4H-SiC(0001) contacted by IrSn2 was studied in ML-r²SCAN with HSE06 band edges (remark: this method failed a lab check), where its Schottky barrier height for electrons equals 1.52 eV.
GaN(0001) contacted by TiZn3 was studied in ML-r²SCAN with HSE06 band edges (remark: this method failed a lab check), where its Schottky barrier height for electrons equals 0.38 eV.
Within ML-r²SCAN with HSE06 band edges, PdCu3 on c-BN(001) (remark: this method failed a lab check) is found to have a Schottky barrier height for electrons of 3.55 eV.
Ge(100) contacted by Pd2Ge was studied in ML-r²SCAN with HSE06 band edges (remark: this method failed a lab check), where its Schottky barrier height for electrons equals 0.65 eV.
CoSi on ZnO(000-1) was studied in ML-r²SCAN with HSE06 band edges (remark: this method failed a lab check), where its Schottky barrier height for electrons equals -0.16 eV.
Within ML-r²SCAN with HSE06 band edges, Ca5Ge3 on Ga2AsP(001) (remark: this method failed a lab check) is found to have a Schottky barrier height for electrons of 0.97 eV.
InGaAs2(001) contacted by VSn2 was studied in ML-r²SCAN with HSE06 band edges (remark: this method failed a lab check), where its Schottky barrier height for electrons equals 0.02 eV.
Mg3La on Si(001), with segregated W was studied in ML-r²SCAN with HSE06 band edges (remark: this method failed a lab check), where its Schottky barrier height for electrons equals 0.24 eV.
Nb2Se3 on 4H-SiC(0001) was studied in ML-r²SCAN with HSE06 band edges (remark: this method failed a lab check), where its Schottky barrier height for electrons equals 0.61 eV.
Within ML-r²SCAN with HSE06 band edges, InGaP2(110) contacted by Zr6FeAl2 (remark: this method failed a lab check) is found to have a Schottky barrier height for electrons of 0.75 eV.
Si(111) contacted by TiFe, with interfacial In was studied in ML-r²SCAN with HSE06 band edges (remark: this method failed a lab check), where its Schottky barrier height for electrons equals 0.40 eV.
Within ML-r²SCAN with HSE06 band edges, 3C-SiC(110) contacted by Sn (remark: this method failed a lab check) is found to have a Schottky barrier height for electrons of 0.59 eV.
Within ML-r²SCAN with HSE06 band edges, Si(111) contacted by YAu, with interfacial Zn (remark: this method failed a lab check) is found to have a Schottky barrier height for electrons of 0.33 eV.
c-BN(001) contacted by VPt3 was studied in ML-r²SCAN with HSE06 band edges (remark: this method failed a lab check), where its Schottky barrier height for electrons equals 3.43 eV.
ZrC on InAlP2(110) was studied in ML-r²SCAN with HSE06 band edges (remark: this method failed a lab check), where its Schottky barrier height for electrons equals 0.90 eV.
β-Ga2O3(-201) contacted by PdSn was studied in ML-r²SCAN with HSE06 band edges (remark: this method failed a lab check), where its Schottky barrier height for electrons equals 0.73 eV.
Within ML-r²SCAN with HSE06 band edges, 6H-SiC(000-1) contacted by ScNi2 (remark: this method failed a lab check) is found to have a Schottky barrier height for electrons of 0.98 eV.
Within ML-r²SCAN with HSE06 band edges, AlGaN2(10-10) contacted by VNi2Ga (remark: this method failed a lab check) is found to have a Schottky barrier height for electrons of 1.77 eV.
HfMo2 on GaAs(001) was studied in ML-r²SCAN with HSE06 band edges (remark: this method failed a lab check), where its Schottky barrier height for electrons equals 0.51 eV.
Within ML-r²SCAN with HSE06 band edges, AlGaSb2(001) contacted by ZrN (remark: this method failed a lab check) is found to have a Schottky barrier height for electrons of 0.60 eV.
MoN on Ge(111) was studied in ML-r²SCAN with HSE06 band edges (remark: this method failed a lab check), where its Schottky barrier height for electrons equals 0.61 eV.
AlAs(001) contacted by ZrIr2 was studied in ML-r²SCAN with HSE06 band edges (remark: this method failed a lab check), where its Schottky barrier height for electrons equals 0.71 eV.
AlGaN2(0001) contacted by Mo was studied in ML-r²SCAN with HSE06 band edges (remark: this method failed a lab check), where its Schottky barrier height for electrons equals 1.60 eV.
V3Pt on O-terminated diamond(111) was studied in ML-r²SCAN with HSE06 band edges (remark: this method failed a lab check), where its Schottky barrier height for electrons equals 3.01 eV.
Within ML-r²SCAN with HSE06 band edges, Sc3CoC4 on InGaP2(001) (remark: this method failed a lab check) is found to have a Schottky barrier height for electrons of 0.58 eV.
InAs(110) contacted by Fe5Si3 was studied in ML-r²SCAN with HSE06 band edges (remark: this method failed a lab check), where its Schottky barrier height for electrons equals -0.55 eV.
Within ML-r²SCAN with HSE06 band edges, GaSb(100) contacted by CrP2 (remark: this method failed a lab check) is found to have a Schottky barrier height for electrons of 0.44 eV.
AlN(0001) contacted by CoAl was studied in ML-r²SCAN with HSE06 band edges (remark: this method failed a lab check), where its Schottky barrier height for electrons equals 2.61 eV.
Within ML-r²SCAN with HSE06 band edges, Si(110) contacted by AuAl2, with interfacial H (remark: this method failed a lab check) is found to have a Schottky barrier height for electrons of 0.65 eV.
SnP3 on 3C-SiC(001) was studied in ML-r²SCAN with HSE06 band edges (remark: this method failed a lab check), where its Schottky barrier height for electrons equals 0.06 eV.
Within ML-r²SCAN with HSE06 band edges, AlAs(110) contacted by TiRu (remark: this method failed a lab check) is found to have a Schottky barrier height for electrons of 0.75 eV.
Within ML-r²SCAN with HSE06 band edges, CdZnTe2(001) contacted by YPd3 (remark: this method failed a lab check) is found to have a Schottky barrier height for electrons of 0.49 eV.